# Learned estimates of DFT results for real and hypothetical materials

* Ti2In3 in #83: ML-r²SCAN K_0 90 GPa
* SrMn2NiSb4 in Fddd: ML-r²SCAN K_0 49.0 GPa
* Tl8Pb3ZnCl16 in C2/m: ML-r²SCAN+rVV10 K_0 24.5 GPa
* Sr32Zn7In4Ni in #12: ML-r²SCAN K_0 17.4 GPa
* ZrCrCo4 in #216: ML-r²SCAN K_0 166 GPa
* C4H8N12O6 in #14: ML-r²SCAN+U K_0 15.9 GPa
* KSn2(AsO4)3 in #167: ML-r²SCAN K_0 99 GPa
* Ba8BiSb5 in #82: ML-r²SCAN+rVV10 K_0 29.8 GPa
* Sc5GeSe5 in #12: ML-r²SCAN+rVV10 K_0 74 GPa
* TaCo2B2Ru in #68: ML-r²SCAN K_0 302 GPa
* Ti3Fe4Ge in #229: ML-PBEsol K_0 224 GPa
* ScCS3 in #14: ML-r²SCAN+D4 K_0 47.0 GPa